Output of a DFT surrogate for real and hypothetical materials (not simulated directly)

At the ML-r2SCAN+rVV10 level, Sc3As2 (space group P-3m1) shows a reflectivity at 650 nm of 36.8 %.
At the ML-DFT (r2SCAN) level, BaGd6ZnIrRu2 (space group P2/m) shows a reflectivity at 650 nm of 52.0 %.